compound  space group  theory  result
Ti6Si5  C2/m  ML-DFT-r2SCAN  Im ε_inter at ħω = 1 eV 32
I11 N3 P4  R3, No. 146  ML-r2SCAN+rVV10 shifted to the HSE06 gap  photovoltaic efficiency limit of a 0.5 μm film from direct optical transitions 14 %
Ca1 Cr1 Mg2 N4  Pmn2₁, No. 31  ML-DFT-r2SCAN  hole-polaron binding energy Eb 172 meV
Ag4 Pb2 Pd3  C2/m, No. 12  ML-DFT-r2SCAN  Im ε_inter at ħω = 0.5 eV 76